A fitted model's guesses for possibly hypothetical materials:

Y9Ti8V3Si4 (space group Pbam); ML-PBEsol with spin–orbit coupling; resistivity at 300 K 251 μΩ cm